ML-r2SCAN with HSE06 band edges gives TiNi2Ga/H-terminated diamond(100) (remark: this method failed a lab check) an electron barrier of 4.91 eV.

ML-r2SCAN+rVV10 with HSE06 band edges gives a substitutional I impurity at the Se site in InSe (P63/mmc) (Δμ at the growth limit of lowest defect ΔHf) (remark: further charges may be stable) a formation energy with Fermi level in mid gap of 0.65 eV.

ML-r2SCAN+rVV10 with HSE06 band edges gives a film of rhenium(0001) on Ti-terminated calcium titanate (010) an electron barrier of 0.46 eV.

ML-r2SCAN+rVV10 with HSE06 band edges gives a P42/mnm tantalum dioxide (100)/Pmc21 ScAlN2(100) [wurtzite (11-20)] stack (remark: this method failed a lab check) an electron barrier of 1.52 eV.

ML-r2SCAN with HSE06 band edges predicts that Li in an interstitial position in La2O3 (Fdd2) (remark: further charges may be stable) has a transition level above valence band (+1/0) of 4.53 eV.

ML-RPBE predicts that the (100) surface plane of CdSc2O4 (Fd-3m) has an adsorption energy of O by RPBE of 2.71 eV.

ML-r²SCAN gives lanthanum monotelluride/aluminum nitride (0001) an interface energy of 1.67 J/m².

ML-r²SCAN gives the (103) surface of BaAu3Si (P4/nmm) a surface energy of 0.63 J/m2.

ML-r2SCAN with HSE06 band edges predicts that ScIr2 on Si(001) (remark: this method failed a lab check) has an electron barrier of 0.48 eV.

ML-r2SCAN+rVV10 predicts that Si65N16H19 glass (2.168 g/cc) (remark: a learned potential made the glass) has a Young's modulus of 96 GPa.

ML-r²SCAN gives MgHf3Cu4 (P4/mmm) a plasma frequency of 3.89 eV.

ML-HSE06 gives a native Pb interstitial in H22PbC15O3 (P21/c) (remark: further charges may be stable) a transition level above valence band (+1/0) of 2.75 eV.

ML-r²SCAN gives La3CdO (Pm-3m) a shear modulus of 36.5 GPa.

an ML model of a learned potential gives amorphous La50Al35Si15 oxide a density of 4.75 g/cm³.

ML-r2SCAN+rVV10 with HSE06 band edges predicts that a R32 nickel subsulfide (10-11)/Fd-3m gadolinium titanate (100) stack (remark: this method failed a lab check; 4f levels left out) has an electron barrier of 1.21 eV.

ML-r2SCAN on a learned potential's paths gives V_C migration in Zr4Mo6C7 (P2/m) (path: the easiest) a migration barrier of 2.95 eV.

ML-r2SCAN+rVV10 predicts that the (010) surface of Eu2CBi (Cc) has a work function of 2.91 eV.

ML-r²SCAN gives CaZr2Zn17Ni4 (I4/mmm) a shear modulus of 53 GPa.

ML-HSE06 predicts that K4MgW3O12 (P-1) has a predicted band gap of 6.36 eV.

ML-r2SCAN with HSE06's shift gives Ca0.53Si0.47O0.766N0.469 glass (remark: a learned potential made the glass; this method failed a lab check) a predicted Tauc gap of 4.61 eV.

ML-r²SCAN gives Y4CrOS6 (Pmn21) (remark: without LO-TO splitting) a top optical phonon of 451 cm-1.

ML-r²SCAN gives Ca5Pt2Au (I4/mcm) an energy of formation of -0.82 eV/atom.

ML-r²SCAN gives ScPdO3 (P-1) a predicted band gap of 0.74 eV.

ML-r2SCAN+rVV10 with HSE06 band edges predicts that I-4 ZnGa2Se4(100) on P42/nmc HfO2(101) has a valence offset (film less substrate) of 1.39 eV.

ML-r2SCAN+rVV10 with HSE06 band edges gives H in an interstitial position in CsSeCN (Pnma) (Δμ at the growth limit of lowest defect ΔHf) (remark: further charges may be stable) a formation energy with Fermi level in mid gap of 1.87 eV.

ML-r2SCAN+rVV10 with HSE06 band edges gives a Fm-3m calcium(110)/Pmn21 AgCd2GaS4(100) stack (remark: this method failed a lab check) an electron barrier of -0.05 eV.

ML-r2SCAN with HSE06's shift predicts that amorphous Hf55N34Al11 oxide (remark: a learned potential made the glass; this method failed a lab check) has a predicted Tauc gap of 4.21 eV.

an ML model of a dielectric-dependent hybrid + spin-orbit coupling gives β-Al1.25In0.5Ga0.25O3/β-Al0.5In0.5GaO3 on β-Al0.5Ga1.5O3(001) (remark: this method failed a lab check) an electron barrier from the first layer into the second of -0.47 eV.

an ML model of a dielectric-dependent hybrid + spin-orbit coupling gives the interface of Na0.5K0.5NbO3 with Ba0.5Pb0.5Zr0.5Sn0.5O3, strained to KNbO3 (001) (remark: this method failed a lab check) an electron barrier from the first layer into the second of 1.64 eV.

ML-r²SCAN gives TiCu2Al on CdSe(10-10) an interface energy of 0.51 J/m².

ML-r²SCAN gives amorphous Mg53Si47 oxynitride with 39% N (remark: a learned potential made the glass) a formation energy of -2.16 eV/atom.

ML-r²SCAN predicts that the Os3Pt/a-HfO2 interface, interfacial oxygen 2 nm⁻² (remark: a learned potential made the glass) has a unrelaxed work of separation of 2.11 J/m².